| crystal | symmetry | functional | predicted band gap [eV] |
|---|---|---|---|
| Zn$_3$AsTe$_2$ | #1 | ML-r²SCAN+rVV10 | 0.79 |